Surrogate-model predictions

Formula	Functional	Remark	Work of separation [J/m²]
Ba$_{2}$PbO$_{4}$(112)/Ba$_{3}$P$_{4}$(010) interface	ML-predicted r²SCAN+rVV10	-	1.3
CrB$_{4}$(001)/Ba$_{3}$P$_{2}$O$_{8}$(0001) interface	ML-predicted r²SCAN+rVV10	this method failed a lab check: work of separation	0.8
WC(10-11)/Sr$_{2}$NBr(10-14) interface	ML-predicted r²SCAN+rVV10	this method failed a lab check: work of separation	2.1
Al(111)/Hf$_{3}$Ge$_{2}$(110) interface	ML-predicted r²SCAN+rVV10	-	2.9
YGe$_{3}$(001)/Ag$_{3}$Sn(100) interface	ML-predicted r²SCAN+rVV10	-	1.4
R-3m CsICl2(12-32) on P63mc PbI2(0001)	ML-predicted r²SCAN+rVV10	-	0.1
GaP(100)/ZnGeAs$_{2}$(100) interface	ML-predicted r²SCAN+rVV10	-	2.5
ZrRh$_{3}$(111)/NbGa$_{3}$(101) interface	ML-predicted r²SCAN+rVV10	-	4.1
Ti$_{3}$AlC(111)/V(110) interface	ML-predicted r²SCAN+rVV10	-	5.3
P21/c NdS2(100) on P21/c Ca3WO6(001)	ML-predicted r²SCAN+rVV10	-	1.4
Na(111)/Ti$_{5}$Al$_{2}$C$_{3}$(0001) interface	ML-predicted r²SCAN+rVV10	-	1.2
Re(0001) in contact with HfC(001)	ML-predicted r²SCAN+rVV10	this method has passed no lab check, and failed one on pairs that react	3.5